β-Al1.25Ga0.75O3/β-Al0.75Ga1.25O3 heterostructure, coherently strained to (−201)-oriented β-Al1.25In0.5Ga0.25O3; an ML model of a dielectric-dependent hybrid with spin–orbit coupling (remark: this method failed a lab check); conduction-band offset (second layer minus the first layer): -0.44 eV
LaAl0.5In0.5O3/Ba0.5Sr0.5TiO3 heterostructure, coherently strained to (001)-oriented SrTiO3; an ML model of a dielectric-dependent hybrid with spin–orbit coupling (remark: this method failed a lab check); conduction-band offset (second layer minus the first layer): -2.78 eV
β-Al0.75In0.25GaO3/β-Al1.5In0.25Ga0.25O3 heterostructure, coherently strained to (001)-oriented β-Al0.75In0.25GaO3; an ML model of a dielectric-dependent hybrid with spin–orbit coupling (remark: this method failed a lab check); conduction-band offset (second layer minus the first layer): 0.43 eV
Ba0.5Sr0.5Hf0.25Sn0.75O3/SrZrO3 heterostructure, coherently strained to (001)-oriented NdGaO3; an ML model of a dielectric-dependent hybrid with spin–orbit coupling (remark: this method failed a lab check); conduction-band offset (second layer minus the first layer): 0.67 eV
β-AlGaO3/β-Al1.5In0.5O3 heterostructure, coherently strained to (−201)-oriented β-Al0.5Ga1.5O3; an ML model of a dielectric-dependent hybrid with spin–orbit coupling (remark: this method failed a lab check); conduction-band offset (second layer minus the first layer): 0.09 eV
β-Al0.5In0.25Ga1.25O3/β-Al0.75In0.25GaO3 heterostructure, coherently strained to (010)-oriented β-AlIn0.25Ga0.75O3; an ML model of a dielectric-dependent hybrid with spin–orbit coupling (remark: this method failed a lab check); conduction-band offset (second layer minus the first layer): 0.30 eV
Ca0.5Pb0.5Zr0.5Hf0.5O3/La0.5Bi0.5AlO3 on LaInO3(001); an ML model of a dielectric-dependent hybrid with spin–orbit coupling (remark: this method failed a lab check); conduction-band offset (second layer minus the first layer): -1.30 eV
BaHf0.5Ti0.5O3/KNbO3 heterostructure, coherently strained to (001)-oriented Ba0.5Pb0.5Hf0.5Ti0.5O3; an ML model of a dielectric-dependent hybrid with spin–orbit coupling (remark: this method failed a lab check); conduction-band offset (second layer minus the first layer): -1.17 eV
Ca0.5Pb0.5SnO3/SrHf0.5Sn0.5O3 heterostructure, coherently strained to (001)-oriented SrTiO3; an ML model of a dielectric-dependent hybrid with spin–orbit coupling (remark: this method failed a lab check); conduction-band offset (second layer minus the first layer): 2.05 eV
LaAl0.75Sc0.25O3/Ba0.5Sr0.5TiO3 on CaTiO3(001); an ML model of a dielectric-dependent hybrid with spin–orbit coupling (remark: this method failed a lab check); conduction-band offset (second layer minus the first layer): -2.50 eV
PbSnO3/LaScO3 on LaInO3(001); an ML model of a dielectric-dependent hybrid with spin–orbit coupling (remark: this method failed a lab check); conduction-band offset (second layer minus the first layer): 2.61 eV
β-Al0.75Ga1.25O3/β-Al1.5In0.5O3 on β-AlGaO3(001); an ML model of a dielectric-dependent hybrid with spin–orbit coupling (remark: this method failed a lab check); conduction-band offset (second layer minus the first layer): 0.06 eV
Ca0.5Pb0.5Zr0.5Hf0.5O3/Ba0.5Ca0.5HfO3 on BaTiO3(001); an ML model of a dielectric-dependent hybrid with spin–orbit coupling (remark: this method failed a lab check); conduction-band offset (second layer minus the first layer): 0.03 eV
β-Ga2O3/β-Al1.5Ga0.5O3 on β-In0.25Ga1.75O3(−201); an ML model of a dielectric-dependent hybrid with spin–orbit coupling (remark: this method failed a lab check); conduction-band offset (second layer minus the first layer): 1.17 eV
SrZr0.75Ge0.25O3/La0.5Y0.5ScO3 heterostructure, coherently strained to (001)-oriented LaScO3; an ML model of a dielectric-dependent hybrid with spin–orbit coupling (remark: this method failed a lab check); conduction-band offset (second layer minus the first layer): 0.64 eV
Ba0.5Ca0.5Zr0.75Ge0.25O3/SrZrO3 heterostructure, coherently strained to (001)-oriented SrTiO3; an ML model of a dielectric-dependent hybrid with spin–orbit coupling (remark: this method failed a lab check); conduction-band offset (second layer minus the first layer): 0.03 eV
β-AlGaO3/β-Al1.5In0.25Ga0.25O3 heterostructure, coherently strained to (001)-oriented β-Al0.5Ga1.5O3; an ML model of a dielectric-dependent hybrid with spin–orbit coupling (remark: this method failed a lab check); conduction-band offset (second layer minus the first layer): -0.06 eV
Sr0.5Pb0.5HfO3/CaSnO3 on LaInO3(001); an ML model of a dielectric-dependent hybrid with spin–orbit coupling (remark: this method failed a lab check); conduction-band offset (second layer minus the first layer): -1.40 eV
KNbO3/PbGeO3 heterostructure, coherently strained to (001)-oriented K0.5Na0.5Nb0.5Sb0.5O3; an ML model of a dielectric-dependent hybrid with spin–orbit coupling (remark: this method failed a lab check); conduction-band offset (second layer minus the first layer): -1.26 eV
AgNbO3/LaScO3 on CaSnO3(001); an ML model of a dielectric-dependent hybrid with spin–orbit coupling (remark: this method failed a lab check); conduction-band offset (second layer minus the first layer): 3.17 eV
β-Al1.5Ga0.5O3/β-Al1.25In0.25Ga0.5O3 heterostructure, coherently strained to (010)-oriented β-Ga2O3; an ML model of a dielectric-dependent hybrid with spin–orbit coupling (remark: this method failed a lab check); conduction-band offset (second layer minus the first layer): -0.72 eV
LaGaO3/BaZrO3 heterostructure, coherently strained to (001)-oriented SrTiO3; an ML model of a dielectric-dependent hybrid with spin–orbit coupling (remark: this method failed a lab check); conduction-band offset (second layer minus the first layer): -0.81 eV
AgNbO3/Sr0.5Ca0.5ZrO3 heterostructure, coherently strained to (001)-oriented LaGaO3; an ML model of a dielectric-dependent hybrid with spin–orbit coupling (remark: this method failed a lab check); conduction-band offset (second layer minus the first layer): 2.58 eV
β-Al0.25In0.25Ga1.5O3/β-Al1.25In0.5Ga0.25O3 on β-In0.25Ga1.75O3(010); an ML model of a dielectric-dependent hybrid with spin–orbit coupling (remark: this method failed a lab check); conduction-band offset (second layer minus the first layer): 0.44 eV